Ca5Pd2Pt [I4/mcm, no. 140], neutral Pt vacancy (V_Pt), Pt-rich growth conditions by ML-r2SCAN meta-GGA => energy of formation 2.69 eV
Ti3Pt2Ga4 [C2/m, no. 12], neutral Pt vacancy (V_Pt), Pt-rich growth conditions by ML-r2SCAN meta-GGA => energy of formation 2.70 eV
Ca3Pd2P4 [C2/m, no. 12], neutral P vacancy (V_P), P-rich growth conditions by ML-r2SCAN meta-GGA => energy of formation 1.75 eV
Hf2NbMo3 [R-3m, no. 166], neutral Hf vacancy (V_Hf), Hf-rich growth conditions by ML-r2SCAN meta-GGA => energy of formation 4.69 eV
Li3InN2 [Ibam, no. 72], neutral N vacancy (V_N), N-rich growth conditions by ML-r²SCAN+D4 => energy of formation 1.99 eV
Cs9InO4 [I4/mcm, no. 140], neutral O vacancy (V_O), O-rich growth conditions by ML-r²SCAN+rVV10 => energy of formation 3.87 eV
BaF2 (barium difluoride) [P4_2/mnm, no. 136], neutral F vacancy (V_F), F-rich growth conditions by ML-r2SCAN meta-GGA => energy of formation 6.64 eV
CuNiCO4 [Imma, no. 74], neutral O vacancy (V_O), O-rich growth conditions by ML-r2SCAN meta-GGA => energy of formation 3.48 eV
Nb41Si23 [P422, no. 89], neutral Nb vacancy (V_Nb), Nb-rich growth conditions by ML-r2SCAN meta-GGA => energy of formation 0.79 eV
Al3Si [Cmmm, no. 65], neutral Si vacancy (V_Si), Si-rich growth conditions by ML-r2SCAN meta-GGA => energy of formation 0.31 eV
KY4HoCrS9 [R-3m], neutral S vacancy, S-rich by ML-r²SCAN+rVV10 => energy of formation 4.34 eV
Mo2Cu2C [P6_3/mmc, no. 194], neutral Cu vacancy (V_Cu), Cu-rich growth conditions by ML-r2SCAN meta-GGA => energy of formation 0.87 eV
EuRb(CO3)2 [P2, no. 3], neutral Eu vacancy (V_Eu), Eu-rich growth conditions by ML-r²SCAN+U => energy of formation 11.06 eV
Ti2NiC [P6_3/mmc, no. 194], neutral Ti vacancy (V_Ti), Ti-rich growth conditions by ML-r2SCAN meta-GGA => energy of formation 4.13 eV
SrN2 (strontium pernitride) [C2/c, no. 15], neutral N vacancy (V_N), N-rich growth conditions by ML-r2SCAN meta-GGA => energy of formation 1.37 eV
MgTeO4 [P2_1/c, no. 14], neutral Mg vacancy (V_Mg), Mg-rich growth conditions by ML-r2SCAN meta-GGA => energy of formation 10.41 eV
TiNbCN [P4/mmm], neutral N vacancy, N-rich by ML-r2SCAN meta-GGA => energy of formation 1.90 eV
HfTi5N5 [C2/m, no. 12], neutral N vacancy (V_N), N-rich growth conditions by ML-r2SCAN meta-GGA => energy of formation 3.46 eV
ordered Rb0.5K0.5TaTeS6 [C222_1, no. 20], neutral S vacancy (V_S), S-rich growth conditions by ML-HSE06 hybrid DFT => energy of formation 0.45 eV
KNa3Zn2P2O15 [F222, no. 22], neutral K vacancy (V_K), K-rich growth conditions by ML-r²SCAN+rVV10 => energy of formation 5.10 eV
NaNb2CN2 [P6_3/mmc, no. 194], neutral N vacancy (V_N), N-rich growth conditions by ML-r2SCAN meta-GGA => energy of formation 2.35 eV
PbPa2O6 [P-3m1, no. 164], neutral O vacancy (V_O), O-rich growth conditions by ML-HSE06 hybrid DFT => energy of formation 4.97 eV
NiAlO(PO4) [P1], neutral O vacancy, O-rich by ML-r²SCAN+U => energy of formation 4.75 eV
ScAl3Cr4Ag12O24 [P21], neutral Cr vacancy, Cr-rich by ML-r²SCAN+U => energy of formation 9.81 eV
Heusler Co2NbGa, neutral Ga vacancy (V_Ga), Ga-rich growth conditions by ML-r2SCAN meta-GGA => energy of formation 3.60 eV
MgInCu7Au2 [P6_3/mmc, no. 194], neutral Au vacancy (V_Au), Au-rich growth conditions by ML-r2SCAN meta-GGA => energy of formation 1.18 eV
Ag7Nb8O24 [R3, no. 146], neutral O vacancy (V_O), O-rich growth conditions by ML-r2SCAN meta-GGA => energy of formation 0.56 eV
MnCo2Si3 [P4/mmm, no. 123], neutral Mn vacancy (V_Mn), Mn-rich growth conditions by ML-r2SCAN meta-GGA => energy of formation 0.71 eV
Ag2ZnGeTe4 [I-4], neutral Te vacancy, Te-rich by ML-r²SCAN+rVV10 => energy of formation 1.79 eV
Sc4C3 [I-43d, no. 220], neutral Sc vacancy (V_Sc), Sc-rich growth conditions by ML-r2SCAN meta-GGA => energy of formation 4.29 eV
Ba2ZrO4 [I4/mmm, no. 139], neutral O vacancy (V_O), O-rich growth conditions by ML-r2SCAN meta-GGA => energy of formation 6.59 eV
TiSiO4 (titanium orthosilicate) [I4_1md, no. 109], neutral Si vacancy (V_Si), Si-rich growth conditions by ML-r2SCAN meta-GGA => energy of formation 12.41 eV